These calculated values have been blurred a little, so none is exact

When the C–Sn complex (CO–SnHf) in baddeleyite-type hafnium dioxide is calculated with approximate DFT-HSE06 (remark: the host may rearrange around C_O–Sn_Hf(+6); C_O–Sn_Hf(+6) may not be converged), the (6+/4+) transition level above the valence band is 1.36 eV. We ran approximate DFT-HSE06 on the F–P complex (FC–PSi) in 4H-carborundum and found that its (3+/2+) triple donor level above the valence band is 0.41 eV.